Output of a DFT surrogate for materials that may not exist (not first-principles results)

| compound | case | functional | remark | result |
|---|---|---|---|---|
| In0.1875Al0.5Ga0.3125P/Ga0.6875Al0.3125As heterojunction, strained to In0.25Ga0.75P (001) | - | ML-HSE06+SOC | this method failed a lab check | electron barrier from the first layer into the second 0.29 eV |
| alpha-Ta | dilute limit of Pd doping | ML-r²SCAN | - | heat of solution from its element -0.74 eV |